{"formula": "lead iodide (0001) (P63mc)/lanthanum nitride (100) (Fm-3m)", "xc": "ML-r2SCAN+rVV10 with HSE06 band edges", "Ev(PbI2) - Ev(LaN) [eV]": -2.2}
{"formula": "V", "sg": "Im-3m", "case": "dilute As solute", "xc": "ML-r²SCAN", "solution energy referenced to the solute's elemental chemical potential [eV]": -1.7}
{"formula": "amorphous 46SiO2–44MgO–10SrO (mol%)", "xc": "an ML model of a learned potential", "mass per unit volume [g/cm3]": 2.9}
{"formula": "Sr3AlAs3", "sg": "Cmce", "case": "point defect S(As)", "xc": "ML-r2SCAN+rVV10 with HSE06 band edges", "remark": "further charges may be stable", "transition level ε(0/1-) measured from the VBM [eV]": 1.7}